Estimates from a network trained on simulations.

[ML-r²SCAN] PS2Y3 (space group Immm), V_{S}[0], under sulfur-rich conditions: formation energy = 4.82 eV